Machine-learning estimates, not calculations

estimated r²SCAN+rVV10 gives PdTe(10-11) [P63/mmc] on a TaNi3(010) [Pmmn] substrate a work of separation (WoS) of 3.08 J/m².